Estimated by a model fitted to DFT

1. monoclinic HfO2, one B atom in place of a host Hf atom as a nearest neighbour of a single Mn atom replacing Hf: ML-predicted HSE06 binding energy of the +3 complex 0.48 eV
2. zinc-blende GaP, Zr_int [+1]: ML-predicted HSE06 migration energy 1.98 eV
3. 3C-SiC, Nb_C-O_Si complex: ML-HSE06 (remark: shallow levels aren't counted) location of ε(+3/+2) above the valence band edge 0.01 eV
4. ZrO2 (P42/nmc), migration of interstitial germanium, tetragonal, charge -2: ML-predicted r2SCAN energy barrier for diffusion (excluding formation) 1.17 eV